Estimated by a model fitted to DFT

With estimated r2SCAN+rVV10, we obtain for a film of Ta2B(211) on Os(0001) a work of separation of 5.9 J/m². Calculations on a film of bcc W(111) on NiSi2(110) with estimated r2SCAN+rVV10 yield a work of separation of 4 J/m².